orthorhombic K2TeSe (Pnma) by ML-r2SCAN+rVV10 => hydrostatic bulk modulus 18 GPa
monoclinic PdLa2Si2 (C2/m) by ML-r2SCAN meta-GGA => hydrostatic bulk modulus 76 GPa
rhombohedral Ti2Zr3Pb5O15 (R3m) by ML-r2SCAN meta-GGA => hydrostatic bulk modulus 128 GPa
Rb2VBO5 (P3m1) by ML-r2SCAN meta-GGA => hydrostatic bulk modulus 35 GPa